| Formula | Theory | Remark | n-type Schottky barrier [eV] |
|---|---|---|---|
| InSbS3(001) with a Zr2InN(0001) overlayer | ML-r²SCAN+rVV10 with HSE06 band edges | this method failed a lab check | 0.52 |
| BiFeO3(11-20) with a Sn(110) overlayer | ML-r²SCAN+rVV10 with HSE06 band edges | this method failed a lab check | 0.97 |
| Sr3P2O8(0001) with a NbSb2(20-1) overlayer | ML-r²SCAN+rVV10 with HSE06 band edges | this method failed a lab check | 5.58 |
| SrCaSn(101) with a HfB2(0001) overlayer, coincidence cell 2 | ML-r²SCAN+rVV10 with HSE06 band edges | this method failed a lab check | 0.30 |
| Nb3N5(110) [Cmcm] with an α-W(110) overlayer | ML-r²SCAN+rVV10 with HSE06 band edges | this method failed a lab check | 0.11 |
| Li3NbO4(100) with a Pd(100) overlayer | ML-r²SCAN+rVV10 with HSE06 band edges | this method failed a lab check | 1.97 |
| PbSe(100) with a Mo5Si3(110) overlayer | ML-r²SCAN+rVV10 with HSE06 band edges | this method failed a lab check | -0.19 |
| MoO3(100) with a CoAl(110) overlayer | ML-r²SCAN+rVV10 with HSE06 band edges | this method failed a lab check | 0.19 |
| P4/mmm TiAlN2(001) [rock salt (100)] on Fm-3m SrO(100) | ML-r²SCAN+rVV10 with HSE06 band edges | this method failed a lab check | 0.19 |
| ZnO(11-20) with a TaB2(10-12) overlayer | ML-r²SCAN+rVV10 with HSE06 band edges | this method failed a lab check | -0.02 |
| Bi2Se3(0001) with a V(111) overlayer | ML-r²SCAN+rVV10 with HSE06 band edges | this method failed a lab check | -0.53 |
| Lu2O3(110) with a CuS(0001) overlayer | ML-r²SCAN+rVV10 with HSE06 band edges | this method failed a lab check | 2.54 |